Machine-learning estimates, not calculations

estimated r2SCAN+rVV10 run on F-43m ZnS(100) on P63mc PbI2(0001) [4H polytype] finished: work of interfacial separation = 0.25 J/m²
estimated r2SCAN+rVV10 run on CsAu(110) grown on ZnPtF6(12-32) finished: work of interfacial separation = 1.11 J/m²